Approximate values from a learned model for materials that may not exist (not first-principles results)

- scandium manganese cobalt antimonide (Sc6MnCo2Sb4) in No. 166: ML-r2SCAN+rVV10 shear modulus 46.8 GPa
- a-N48O5Si47 (ρ = 2.838 g/cm³): ML-r2SCAN+rVV10 (remark: a learned potential made the glass) formation energy -1.07 eV/atom
- intermetallic Y4Mg3Zn9Au4 in No. 6: ML-r²SCAN shear modulus 32.3 GPa
- HfSiS/ML SnS contact: ML-r2SCAN+rVV10 unrelaxed work of separation 0.35 J/m²
- (102) La6Si7Br3 surface in No. 59: ML-r2SCAN+D4 work function 3.23 eV
- Si24Mn7WO28 in P1: ML-r²SCAN formation energy -2.06 eV per atom
- lead scandium uranium sulfide (Pb2ScUS6) in No. 14: ML-r2SCAN+rVV10 shear modulus 26.7 GPa
- a-As52Ga7Se41: an ML model of a learned potential density 4.45 g/cm³
- VNi2/InP (001) Schottky contact: ML-r2SCAN with HSE06 band edges (remark: this method failed a lab check) electron barrier 0.38 eV
- half-Heusler yttrium platinum antimonide: ML-r²SCAN static dielectric constant 19.2
- AgIn5Se8 in P-42m, Mg on Ag's site: ML-r2SCAN+rVV10 with HSE06 band edges (remark: further charges may be stable) transition level above valence band (+1/0) 1.14 eV
- Mg6Zr3Sc3Al5Co2Pd12 in No. 156: ML-r²SCAN plasma frequency 2.93 eV
- Ag2AlBiTe4 in I-4, Bi on Al's site, in the growth that favours it most: ML-r2SCAN+rVV10 with HSE06 band edges (remark: further charges may be stable) formation energy with Fermi level in mid gap 0.61 eV
- amorphous Se66P14La11N9 oxide: ML-r2SCAN+rVV10 (remark: a learned potential made the glass) density 4.14 g/cm³
- a-Sn0.45Si0.28Zn0.14In0.13O1.795: ML-r2SCAN+rVV10 (remark: a learned potential made the glass) Young's modulus 100 GPa
- GaNbBr6 in I4/mmm, (001) surface, from the bulk band edges: ML-HSE ionization energy 6.65 eV
- copper platinum oxide (CuPtO3) in No. 12: ML-r²SCAN electronic permittivity 8.1
- Mg2Zr3Ni6IrO20 in No. 166: ML-r2SCAN+U shear modulus 71 GPa
- (001) intermetallic Na2NiPb surface in No. 129: ML-r²SCAN surface energy 0.21 J/m²
- crystalline Mo3WC4 on an a-Al2O3 substrate: ML-r²SCAN (remark: a learned potential made the glass; this method failed a lab check) effective work function 4.23 eV
- tantalum in No. 229, Y as a dilute alloying solute: ML-r²SCAN heat of solution from its element 2.10 eV
- a-Ca0.57Y0.22La0.21O1.215: ML-r2SCAN+rVV10 (remark: a learned potential made the glass) Young's modulus 76 GPa
- crystalline Ta3NbC4 on an a-HfSiO4 substrate: ML-r²SCAN (remark: a learned potential made the glass) unrelaxed work of separation 1.20 J/m²
- Ti3AlC2 on 3C-SiC(110): ML-r²SCAN interface energy -0.01 J/m²
- MgBr2 (0001) deposited on MgGeN2 (010): ML-r2SCAN+rVV10 with HSE06 band edges valence offset (film less substrate) -1.47 eV
- intermetallic Ti4Sn in No. 74: ML-r²SCAN plasma frequency 1.74 eV
- a-Hf0.62Zr0.26Si0.06La0.06O1.97: ML-r2SCAN+rVV10 (remark: a learned potential made the glass) formation energy -3.68 eV/atom
- Ag2CdGeSe4 in No. 33: ML-r²SCAN static dielectric constant 11.0
- a-Hf0.39Zr0.35Al0.26O1.87: ML-r²SCAN (remark: a learned potential made the glass) static dielectric constant 18.3
- magnesium gadolinium oxide (Mg2GdO4) in No. 164, (01-11) face: ML-r²SCAN ionization energy 4.92 eV
- Cs14Rb2SnHg8Ge7Se32 in No. 149: ML-r²SCAN electronic permittivity by r2SCAN 4.83
- scandium aluminum vanadium oxide (ScAlV2O6) in No. 26: ML-r2SCAN+U+rVV10 shear modulus 94 GPa